hexagonal TiTaP2 [P6_3/mmc, hexagonal], neutral V_Ti defect, at the Ti-rich extreme
functional: ML-r²SCAN
change in total magnetization: 0.00 Bohr magnetons

cubic Al3ZrN4 [Pm-3m, cubic], neutral V_Zr defect, at the Zr-rich extreme
functional: ML-r²SCAN
change in total magnetization: -0.02 Bohr magnetons

Ca2Ni2Ga [C2/c], neutral Ga vacancy, Ga-rich
functional: ML-r²SCAN
change in total magnetization: -0.01 Bohr magnetons

monoclinic Cs3Ra2H18O2 [C2/c, monoclinic], neutral V_H defect, at the H-rich extreme
functional: ML-r²SCAN
change in total magnetization: 0.92 Bohr magnetons

IrAl [Pm-3m], neutral Ir vacancy, Ir-rich
functional: ML-r²SCAN
change in total magnetization: -0.01 Bohr magnetons

monoclinic BaSnB3 [P2_1/m, monoclinic], neutral V_B defect, at the B-rich extreme
functional: ML-r²SCAN
change in total magnetization: 0.01 Bohr magnetons

monoclinic Al2CoIrO6 [P2_1/c, monoclinic], neutral V_Ir defect, at the Ir-rich extreme
functional: ML-r²SCAN+U
change in total magnetization: 2.78 Bohr magnetons

TeSO4 [Cc], neutral O vacancy, O-rich
functional: ML-r²SCAN
change in total magnetization: 0.00 Bohr magnetons

monoclinic Sr2MgMoO6 [Pc, monoclinic], neutral V_Mg defect, at the Mg-rich extreme
functional: ML-r²SCAN
change in total magnetization: 0.01 Bohr magnetons

cubic Cu12GeV4Te16 [I-43m, cubic], neutral Vac_Te defect, at the Te-rich extreme
functional: ML-r²SCAN
change in total magnetization: 0.01 Bohr magnetons

orthorhombic MoO3 [Pbcn, orthorhombic], neutral V_Mo defect, at the Mo-rich extreme
functional: ML-r²SCAN
change in total magnetization: 0.00 Bohr magnetons

Li4Al3Ga3Cu2As8 [I-42d], neutral Al vacancy, Al-rich
functional: ML-r²SCAN
change in total magnetization: 0.28 Bohr magnetons

cubic Ca3Mo2Al18 [Fd-3m, cubic], neutral V_Al defect, at the Al-rich extreme
functional: ML-r²SCAN
change in total magnetization: 0.00 Bohr magnetons

Pt2ZnRh3Ge4 [P-4m2], neutral Rh vacancy, Rh-rich
functional: ML-r²SCAN
change in total magnetization: 0.00 Bohr magnetons

tetragonal Th20AgPd6Pt2Au3 [I4/mcm, tetragonal], neutral V_Au defect, at the Au-rich extreme
functional: ML-r²SCAN
change in total magnetization: -0.01 Bohr magnetons

orthorhombic Mg3Zr13TiIn2Ru [Amm2, orthorhombic], neutral V_In defect, at the In-rich extreme
functional: ML-r²SCAN
change in total magnetization: 0.01 Bohr magnetons